NbCl4 (C2/m), (001) surface by ML-r2SCAN+rVV10 => VBM depth below vacuum 6.67 eV
CaIn2Se4 (0001) (R-3m) by ML-r²SCAN => VBM depth below vacuum 5.49 eV
Ag7TaS6 (10-1) (Cm) by ML-r²SCAN => VBM depth below vacuum 5.60 eV
Sr2Sc2O5 (211) (Pmma) by ML-PBEsol => VBM depth below vacuum 4.44 eV
Ba2H3Cl (P-3m1), (0001) surface by ML-r2SCAN+rVV10 => VBM depth below vacuum 5.14 eV
NiGa2F8 (100) (C2/m) by ML-r²SCAN => VBM depth below vacuum 8.82 eV
niobium oxide dichloride (100) (C2) by ML-r2SCAN+rVV10 => VBM depth below vacuum 6.20 eV
HgBe3Ta4S14 (11-20) (R-3m) by ML-r²SCAN => VBM depth below vacuum 6.13 eV